Estimated by a model fitted to DFT

BN, Cd on interstitial sites [+2], hexagonal; surrogate HSE06; hopping barrier for long-range diffusion 0.34 eV
ZnTe (space group F-43m), Ag_Zn with a neighbouring V_Zn, q = -2, zinc-blende; ML-estimated r2SCAN; long-range migration barrier 1.3 eV
CdTe (space group F-43m), W hopping via vacancies, zinc-blende, on Cd's site, paired with a vacancy of Cd, charge -2; ML-predicted r2SCAN; hopping barrier for long-range diffusion 1.65 eV
Si, interstitial Re atoms carrying total charge 0, diamond-cubic; surrogate HSE06; diffusion barrier 1.46 eV
zinc-blende ZnSe, Y_Zn with a neighbouring V_Zn with charge -1; surrogate HSE06; energy barrier for diffusion (excluding formation) 1.7 eV
GeO2 (space group P42/mnm), diffusing Fe interstitials, q = +1, rutile; ML-estimated r2SCAN; energy barrier for diffusion (excluding formation) 0.37 eV
ZnO (space group P63mc), Zn-site Zr with an adjacent Zn vacancy, q = -2, wurtzite; ML-estimated r2SCAN; migration barrier 1.35 eV
Cu2O, 0 state of Ta on interstitial sites, cuprite; ML-r2SCAN; migration barrier 0.57 eV
Ag (space group Fm-3m), vacancy-assisted Mg on Ag sites (with V_Ag), fcc; ML-estimated r2SCAN; migration barrier 0.55 eV
rock-salt TiC, Ga_C-V_C pair; ML-predicted r2SCAN; migration energy 4.63 eV
GaSb, vacancy-mediated Hf_Ga (V_Ga partner) in charge state +1, zinc-blende; ML-r2SCAN; hopping barrier for long-range diffusion 1.89 eV
AlAs (space group F-43m), Al-site Cd with an adjacent Al vacancy carrying total charge -4, zinc-blende; ML-estimated r2SCAN; migration barrier 1.9 eV
C (space group Fd-3m), migration of interstitial Pt, diamond-cubic, charge +2; surrogate r2SCAN; migration barrier 4.23 eV
fluorite CaF2, S_i, q = +2; estimated HSE06; kinetic barrier to long-range diffusion 1.53 eV
SiC (space group F-43m), Ni migration by the interstitial mechanism, 3C, charge +1; ML-estimated r2SCAN; kinetic barrier to long-range diffusion 1.91 eV
wurtzite GaN, N-site As with an adjacent N vacancy, q = +3; ML-r2SCAN; kinetic barrier to long-range diffusion 3.19 eV